ML-DFT (r2SCAN) gives Pt3Si (space group No. 187) a plasma energy of 5.17 eV.